BaO(100)/MgSiAs₂(001) junction / ML-r2SCAN+rVV10 (remark: this method failed a lab check) / work of separation: 0.77 J/m2
I4/mmm In(110) on I41/a SrMoO4(001) / ML-r2SCAN+rVV10 (remark: this method failed a lab check) / work of separation: 0.37 J/m2
Sn(100)/Sb₂TeSe₂(0001) junction / ML-r2SCAN+rVV10 (remark: this method failed a lab check) / work of separation: 0.40 J/m2
P63/mmc Nb4AlC3(0001) on Fddd RuAl2(001) / ML-r2SCAN+rVV10 (remark: this method failed a lab check) / work of separation: 4.38 J/m2
Pa(110)/Cu(100) junction, lattice match 4 / ML-r2SCAN+rVV10 (remark: this method failed a lab check) / work of separation: 3.24 J/m2
Fm-3m LiBr(100) on P42/nmc ZrO2(001) / ML-r2SCAN+rVV10 (remark: this method failed a lab check) / work of separation: 0.72 J/m2
Co₃O₄(100)/GaAs(100) junction / ML-r2SCAN+rVV10 (remark: this method failed a lab check) / work of separation: 2.39 J/m2
Co₂MnSn(100)/YB₄(100) junction / ML-r2SCAN+rVV10 (remark: this method failed a lab check) / work of separation: 3.55 J/m2
P4/nmm CuMnAs(001) on F-43m BeSe(100) / ML-r2SCAN+rVV10 (remark: this method failed a lab check) / work of separation: 1.57 J/m2
P6/mmm YbSi2(10-11) on P21/c Ba2Bi2O5(100) / ML-r2SCAN+rVV10 (remark: this method failed a lab check) / work of separation: 1.04 J/m2
P3121 Te(10-10) on Ibam SiSe2(110) / ML-r2SCAN+rVV10 (remark: this method failed a lab check) / work of separation: 0.16 J/m2
Fm-3m CdF2(111) on P-3m1 PtSe2(0001) / ML-r2SCAN+rVV10 (remark: this method failed a lab check) / work of separation: 0.40 J/m2
Pnma NiSi(001) on Pm-3m K3OI(100) / ML-r2SCAN+rVV10 (remark: this method failed a lab check) / work of separation: 2.02 J/m2
RuB₂(001)/AlAs(110) junction / ML-r2SCAN+rVV10 (remark: this method failed a lab check) / work of separation: 2.02 J/m2
Li₂Se(111)/BaZrO₃(110) junction / ML-r2SCAN+rVV10 (remark: this method failed a lab check) / work of separation: 0.71 J/m2
PtSi(011)/hexagonal Fe(0001) junction / ML-r2SCAN+rVV10 (remark: this method failed a lab check) / work of separation: 3.41 J/m2
Fd-3m TiW(100) [bcc (100)] on P42/mnm NiH2(101) / ML-r2SCAN+rVV10 (remark: this method failed a lab check) / work of separation: 3.76 J/m2
InGaO₃(0001)/CaMoO₄(112) junction / ML-r2SCAN+rVV10 (remark: this method failed a lab check) / work of separation: 1.12 J/m2
ZrSiO₄(100)/cubic GeTe(111) junction / ML-r2SCAN+rVV10 (remark: this method failed a lab check) / work of separation: 0.42 J/m2
MgGeN₂(100)/BeSiN₂(010) junction / ML-r2SCAN+rVV10 (remark: this method failed a lab check) / work of separation: 4.09 J/m2
Ag(100)/trigonal SiO₂(011̄1) junction / ML-r2SCAN+rVV10 (remark: this method failed a lab check) / work of separation: 1.00 J/m2
YCu₅(0001)/BaMgF₄(010) junction / ML-r2SCAN+rVV10 (remark: this method failed a lab check) / work of separation: 0.63 J/m2
Fm-3m NaCl(100) on P2/c ScNbO4(110) / ML-r2SCAN+rVV10 (remark: this method failed a lab check) / work of separation: 0.47 J/m2
P4/mmm MnGa(001) on C2/c CaGa4O7(100) / ML-r2SCAN+rVV10 (remark: this method failed a lab check) / work of separation: 2.37 J/m2